# Neural-network predictions for real and hypothetical materials (not calculations)

In$_7$Se$_{10}$ (indium selenide) (space group R32, rhombohedral), 300 K
functional: ML-r2SCAN+rVV10
heat-capacity-weighted anharmonic linewidth-to-frequency ratio in percent: 2.17

Np$_2$Pu$_2$LiKF$_{16}$ (space group P31m, trigonal), 300 K
functional: ML-DFT-r2SCAN
heat-capacity-weighted anharmonic linewidth-to-frequency ratio in percent: 5.70